Machine-learning estimates, not calculations

At the ML-HSE level, the (O_i–Si_Zn) defect complex in monoclinic indium gallium zinc oxide InGaZnO4 (P2/m) (alloy in an ordered configuration) shows an Eb (Si_Zn⁺² + O_i⁰ → (Si_Zn–O_i)⁺², positive if bound) of 0.15 eV.
According to ML-HSE, the (Co_i–Be_B) defect complex in cubic BAs has an Eb (p-type limit, EF = Ev, positive if bound) of 0.81 eV.